The numbers that follow are not calculations or measurements: all are machine-learned estimates of what the specified method would give. Some random noise has been added.

For an extra H atom between lattice sites at the interface of V on Si(110) (remark: an idealized interface), we find the ML-estimated r2SCAN segregation energy (best interface site versus semiconductor bulk, negative values favour pile-up) to be -0.93 eV.
Note on the VGe2 (CrSi2 type)/Si(110) interface with an interstitial Na atom (remark: an idealized interface): interface segregation energy with ML-estimated r2SCAN is about -1.7 eV.
Here the bulk-to-interface transfer energy (dopant energy at the best interface site minus that in the semiconductor) for P occupying one Si site at the Si(001) face beneath a layer of BaSi (remark: an idealized interface) is given by ML-estimated r2SCAN as -1.8 eV.
For an extra Ru atom between lattice sites in the interfacial region of RhSi/Si(001) (remark: an idealized interface), we find the ML-estimated r2SCAN segregation energy (negative when the best interface site is more stable than a site inside the semiconductor) to be -2.9 eV.
Within ML-estimated r2SCAN, the bulk-to-interface segregation energy for the ZrGe2/Ge(110) heterointerface hosting a substitutional S atom (remark: an idealized interface) comes to about -2.90 eV.
The ML-estimated r2SCAN number for the bulk-to-interface transfer energy (dopant energy at the best interface site minus that in the semiconductor) of the TiCu2Al (relaxed from COD 1541231)/Si(110) interface with As on a host lattice site (remark: an idealized interface) is -0.5 eV.
